Estimates for ideal, clean interfaces

{"compound": "P6₃/mmc Mg (0001) deposited on P6₃/mmc Hf (101̄0)", "method": "ML-predicted r2SCAN+rVV10", "work of separation [J/m²]": 2.44}
{"compound": "Fm3̄m Co₂FeAl (110) deposited on Pnma Pt₂Ge₃ (001)", "method": "ML-predicted r2SCAN+rVV10", "work of separation [J/m²]": 2.84}
{"compound": "Fm3̄m CsF (100) deposited on I4̄2d MgSiAs₂ (110)", "method": "ML-predicted r2SCAN+rVV10", "work of separation [J/m²]": 0.53}
{"compound": "Pm3̄m PdCu₃ (110) deposited on Cmc2₁ Si₂N₂O (110)", "method": "ML-predicted r2SCAN+rVV10", "remark": "this method failed a lab check: work of separation", "work of separation [J/m²]": 1.88}
{"compound": "Im3̄m W (110) deposited on C2/m MnPS₃ (001)", "method": "ML-predicted r2SCAN+rVV10", "remark": "this method failed a lab check: work of separation", "work of separation [J/m²]": 1.94}
{"compound": "Imm2 Cu₂SnTe₃ (101) deposited on P6₃mc ZnS (101̄0) [4H polytype]", "method": "ML-predicted r2SCAN+rVV10", "remark": "this method failed a lab check: work of separation", "work of separation [J/m²]": 0.5}
{"compound": "Pm-3m YbHg(110) on F-43m SiC(110)", "method": "ML-predicted r2SCAN+rVV10", "remark": "this method failed a lab check: work of separation", "work of separation [J/m²]": 2.26}
{"compound": "Fd3̄m C (110) deposited on P4₂/mnm MgH₂ (100)", "method": "ML-predicted r2SCAN+rVV10", "work of separation [J/m²]": 3.82}
{"compound": "Ba (110)/Mg-terminated KMgF₃ (001) stack", "method": "ML-predicted r2SCAN+rVV10", "remark": "this method failed a lab check: a work of adhesion's change between two substrates", "work of separation [J/m²]": 0.53}
{"compound": "Fm3̄m K₂Se (111) deposited on P4/nmm TmOI (001)", "method": "ML-predicted r2SCAN+rVV10", "work of separation [J/m²]": 0.2}
{"compound": "I4/mcm Ir₃Si (001) deposited on I4₁/a CaZnF₄ (001)", "method": "ML-predicted r2SCAN+rVV10", "remark": "this method failed a lab check: work of separation", "work of separation [J/m²]": 0.68}
{"compound": "P6/mmm YCu5(10-10) on Pm-3m YPt3(100)", "method": "ML-predicted r2SCAN+rVV10", "work of separation [J/m²]": 4.38}